Estimates for ideal, clean interfaces

ML-estimated r2SCAN+rVV10 gives C-terminated WC(0001) (tungsten carbide structure) covered by Ti(0001) (remark: this method has passed no lab check, and failed one on pairs that react) a work of separation of 10 J m-2.
ML-estimated r2SCAN+rVV10 gives Cu2ZnGeSe4(101)/CuAlSe2(101) a work of separation of 1.2 J m-2.
ML-estimated r2SCAN+rVV10 gives Li(110)/Na2Te(111) (remark: this method failed a lab check: work of separation) a work of separation of 0.4 J m-2.
ML-estimated r2SCAN+rVV10 predicts that Hf2S(0001)/LaZn(111) has a work of separation of 2.6 J m-2.
ML-estimated r2SCAN+rVV10 gives Si2N2O(110) (sinoite structure) covered by Zn(0001) (remark: this method failed its lab check) a work of separation of 1.2 J m-2.
ML-estimated r2SCAN+rVV10 predicts that CuSe2(010)/LaCuOSe(100) (remark: this method failed a lab check: work of separation) has a work of separation of 0.5 J m-2.
ML-estimated r2SCAN+rVV10 predicts that Fd-3m LiGa(111) on Fm-3m Cs2SnCl6(111) (remark: this method failed a lab check: work of separation) has a work of separation of 1.1 J m-2.
ML-estimated r2SCAN+rVV10 predicts that CsGeI3(11-20)/MgS(100) has a work of separation of 0.2 J m-2.
ML-estimated r2SCAN+rVV10 gives CaTi2O4(010)/NaF(100) (remark: this method failed a lab check: work of separation) a work of separation of 1 J m-2.
ML-estimated r2SCAN+rVV10 predicts that YZn(111)/AlSb(100) (remark: this method failed a lab check: work of separation) has a work of separation of 2.4 J m-2.
ML-estimated r2SCAN+rVV10 gives VTc(100)/Na(100) a work of separation of 1.3 J m-2.
ML-estimated r2SCAN+rVV10 gives Ti(0001)/ZrGe2(021) a work of separation of 3.7 J m-2.
ML-estimated r2SCAN+rVV10 gives PrPt2(110)/NdPt2(110) a work of separation of 3.7 J m-2.
ML-estimated r2SCAN+rVV10 gives Ni3Sn4(100)/ZnO(11-20) (remark: this method failed a lab check: work of separation) a work of separation of 1.6 J m-2.
ML-estimated r2SCAN+rVV10 gives Al2O3(11−20) (corundum structure) covered by Au(001) (remark: this method failed a lab check: a work of adhesion's change between two substrates) a work of separation of 0.8 J m-2.
ML-estimated r2SCAN+rVV10 gives I4/mmm Pt2Si(112) on P63/mmc Os(10-11) a work of separation of 4.4 J m-2.